Calculated results with some random noise added

HfZrO4 in Pc, Al on Zr's site next to interstitial H, an ordered alloy by approximate HSE06 (remark: the host may rearrange around Al_Zr(+1)) → binding energy (positive if they attract) (Fermi level at the host's own trapped hole's level) -0.28 eV